crystalline HfCaN$_2$/a-HfO$_2$; ML-r2SCAN (remark: a learned potential made the glass); unrelaxed work of separation: 2.31 J/m²
RbNaCaTiS$_4$ [Ccce]; ML-r²SCAN+rVV10; mean electron effective mass: 1.66 m_e
Os(10$\bar{1}$0)/GaS monolayer junction; ML-r²SCAN+rVV10 with HSE06 band edges (remark: this method failed a lab check); electron barrier: 0.90 eV
β-Ga$_2$O$_3$(100) covered by WB$_2$; ML-r2SCAN; interface energy: 1.88 J/m²
potassium thallium rhenium oxide KTlRe$_2$O$_8$ [Pmn2$_1$], (010) surface plane; ML-r2SCAN; ionization energy: 7.30 eV
La$_3$YTa$_8$Nb$_4$N$_{24}$ [Cm]; ML-r²SCAN+rVV10; formation energy: -1.43 eV/atom
Sr14Mg3AlZn7Cu2 [Cmc21], (110) surface; an ML model of the study of adsorption in HSE06+D4 (starting from r²SCAN's structures); adsorption energy of H by HSE06+D4: -0.70 eV
Hf3Zr17Sc8C3N31 [P4mm]; ML-r2SCAN; formation energy: -1.81 eV/atom
amorphous Ge18Si8Se74; ML-r²SCAN+D3 (remark: a learned potential made the glass); formation energy: -0.18 eV/atom
barium radium platinum oxide Ba$_5$Ra$_5$Pt$_4$O$_{18}$ [C2/c]; ML-r2SCAN; predicted band gap: 2.05 eV
amorphous Nb36Si25Fe21Ni18 at 1.698 g/cm³; ML-r²SCAN+rVV10 (remark: a learned potential made the glass); formation energy: -0.18 eV/atom
amorphous Pb4Se55Te41; ML-r2SCAN (remark: a learned potential made the glass); static dielectric constant: 24.1